Estimated by a model fitted to DFT

We ran ML-r²SCAN+rVV10 on C2/m Ni3Sn4(001) on Cmce Ba2PdF6(100) (remark: this method failed a lab check: work of separation) and found that its ideal work of separation is 0.76 J/m^2.

When Im-3m Nb(110) on P-3m1 MgCl2(0001) is calculated with ML-r²SCAN+rVV10 (remark: this method failed a lab check: work of separation), the ideal work of separation is 0.23 J/m^2.